Estimated by a model fitted to DFT

We ran ML-predicted HSE06 on the complex formed by Be at an interstitial site and N incorporated on the O sublattice in sapphire (Al2O3) and found that its Eb for Fermi energy at the conduction band edge (energy released on pairing) is 0.25 eV.
We ran ML-estimated HSE06 on the complex formed by Li at an interstitial site and Nb incorporated on the Zn sublattice in wurtzite ZnO (space group #186) and found that its Eb for Nb(Zn)³⁺ + Li(i)⁺ → (Nb(Zn)-Li(i))⁴⁺ (energy released on pairing) is -1.32 eV.